Machine-learning estimates, not calculations

When Se hopping between interstitial positions in θ-Al2O3 (q = 0) is calculated with surrogate r2SCAN meta-GGA, the migration barrier is 0.25 eV.

When a vacancy on the Hf sublattice paired with the Cu interstitial in monoclinic HfO2 is calculated with ML-estimated HSE06 hybrid DFT, the binding energy (energy released on pairing) for (V_Hf-Cu_i)^1- formed from V_Hf^3- + Cu_i^2+ is 4.41 eV.